Calculated results with some random noise added

Calculations on the titanium-sulfur pair (Ti_Hf–S_O) in monoclinic HfO2 (No. 14) with approximate hybrid DFT (HSE06) (remark: S_O–Ti_Hf(+6) may not be converged; the host may rearrange around S_O–Ti_Hf(+6); the host may rearrange around S_O(+6); S_O(+6) may not be converged) yield a binding energy (positive if they attract) (S_O(+6) + Ti_Hf(0) → S_O–Ti_Hf(+6)) of 1.07 eV.